These calculated values have been blurred a little, so none is exact.

Property: migration barrier (along [0 0 1]); system: Sn migration by the interstitial mechanism in Si3N4 (P63/m, β-phase, charge +2); approximate HSE06 value: 0.35 eV.
For the migration barrier (in all three dimensions) for P migration by the interstitial mechanism in Al2O3 (R-3c, corundum, charge +5) (remark: r2SCAN's barrier changed by +0.91 eV from the smaller supercell to the larger, so it may not be converged in the cell's size), the approximate HSE06 value is about 3.4 eV.
In the case of migration of the Ta interstitial in ordered Hf<sub>0.5</sub>Zr<sub>0.5</sub>O<sub>2</sub> (Pc, monoclinic, ordered ferroelectric, charge state +2, unpaired electrons: 1), the migration barrier (along [0 0 1]) from approximate HSE06 is 2.52 eV.
Approximate HSE06 predicts the migration barrier (in all three dimensions) for diffusion of the C<sub>Ge</sub>-Vac<sub>Ge</sub> complex in Ge (Fd-3m, cubic, diamond-cubic, charge state 0) (remark: The final single points moved r2SCAN's barrier by -0.16 eV, so it depends on the k-points, or on which electronic state a run finds; At the lowest form or the saddle a carrier is only weakly bound, and spreads over much of the supercell) to be about 1.9 eV.
Evaluating the migration barrier (in all three dimensions) for migration of the Hf interstitial in O<sub>3</sub>Y<sub>2</sub> (Ia-3, cubic, bixbyite, charge state +4) (remark: r2SCAN's barrier changed by -0.49 eV from the smaller supercell to the larger, so it may not be converged in the cell's size; In r2SCAN a form with the displaced host atom further from the guest, or the host further rearranged, lies up to 0.4 eV below the lowest compact form) with approximate r2SCAN gives about 1.8 eV.
Within approximate r2SCAN, the migration barrier (in all three dimensions) for Ru migration by the interstitial mechanism in CdTe (F-43m, zinc-blende, charge 0, unpaired electrons: 2) (remark: The search reached its limit of time before it had tried every likely hop, so a lower path is likelier than usual) comes to about 0.28 eV.
When migration of the Sn interstitial in GeO<sub>2</sub> (P4<sub>2</sub>/mnm, tetragonal, rutile, charge state +2) (remark: r2SCAN's barrier changed by -0.31 eV from the smaller supercell to the larger, so it may not be converged in the cell's size; In r2SCAN, at the highest saddle, a mostly filled level lies 0.25 eV above the host's conduction edge, so with that method's gap the defect may not hold this charge there) is treated with approximate HSE06, the migration barrier (within the (0 0 1) plane) is about 3.39 eV.
For diffusion of the Mg<sub>Zr</sub>-Vac<sub>Zr</sub> complex in O<sub>2</sub>Zr (P2<sub>1</sub>/c, monoclinic, monoclinic, charge state -6) (remark: The guest and the vacancy have formal charges of one sign, so they may repel, and be kept together only by the definition), the migration barrier (along [0 0 1]) at the approximate r2SCAN level of theory is 1.69 eV.
